- amorphous As3Zn94S3: ML-r2SCAN with HSE06's shift (remark: a learned potential made the glass; this method failed a lab check) estimated optical band gap (Tauc) 1.71 eV